{"formula": "amorphous Ge19As23Te58", "xc": "an ML model of a learned potential", "mass density ρm [g cm⁻³]": 5.21}
{"formula": "Po2SSe15Sr18", "sg": "No. 12", "case": "neutral Se vacancy (V_Se), Se-rich", "xc": "ML-r2SCAN+rVV10", "defect formation energy [eV]": 5.18}